Estimated by a model fitted to DFT

crystal, symmetry, case, method, result
monoclinic ZrO2, -, one Li atom in an interstitial position directly beside the Ga_O substitutional defect, ML-HSE06, binding energy of the neutral pair 2.51 eV
theta-Al2O3, C2/m, Ge_Al-Hf_Al complex, ML-HSE06, stabilization energy of the pair in Ge_Al(-1) + Hf_Al(+1) → Ge_Al–Hf_Al(0) 1.15 eV